Surrogate-model predictions

α-Al2O3, nearest-neighbour pair of the O vacancy and As occupying one O site | estimated HSE06 (remark: shallow levels aren't counted) | transition level above valence band (+2/+1) 2.64 eV
4H-SiC, first-neighbour pair formed by one As atom in place of a host Si atom and Cl substituting for Si | ML-predicted HSE06 | fixed-charge binding energy (q = -1) 1.18 eV
silicon, Si vacancy beside Ag replacing a Si atom | ML-HSE06 | binding energy (positive if they attract) (between neutral defects) 3.02 eV